Estimated by a model fitted to DFT

ML-predicted HSE06 predicts that substitutional Ti on the Hf site as a nearest neighbour of Lu substituting for Hf in HfO2 (Pca21) has a binding energy (positive if they attract) (Lu_Hf(-1) + Ti_Hf(0) → Lu_Hf–Ti_Hf(-1)) of 0.12 eV.